Rough figures, taken from calculations and perturbed at random.

Entry for a Σ = 3 (111) boundary in copper with oxygen occupying interstice 3 (3-fold cell): approximate r²SCAN segregation energy per defect = 0.07 eV.
Estimated migration barrier (along [0 0 1]) for diffusion of interstitial zirconium in α-quartz GeO2 (charge state +2) (remark: At the highest saddle the closed shell isn't the lowest electronic state) (approximate r²SCAN): 2.1 eV.
Note that the approximate r²SCAN lowest energy found relative to the nearest pair (charge +3, 4.51 Å apart) for the hafnium-vacancy pair (HfY–VO) in cubic Y2O3 is about -0.20 eV.
The value we adopt for the approximate r²SCAN transition level above valence band (0/-2) of an oxygen divacancy (VO–VO) in monoclinic HfZrO4 (Pc, monoclinic, compositionally ordered alloy) is about 4.2 eV.
Approximate HSE06 | the calcium-strontium pair (CaLa–SrLa) in rhombohedral perovskite LaAlO3 | transition level above valence band (+1/0) | about 0.26 eV
As for the magnesium-magnesium pair (MgIn–MgIn) in c-In2O3, the transition level above valence band (0/-2) with approximate r²SCAN comes out at 0.89 eV.
If you need the metastable transition level below conduction band (+6/+5) for the sulfur-tungsten pair (SO–WHf) in baddeleyite-type HfO2 (remark: S_O–W_Hf(+6) may not be converged; the host may rearrange around S_O–W_Hf(+6); a level of S_O–W_Hf may be missing), approximate HSE06 gives 3.77 eV.
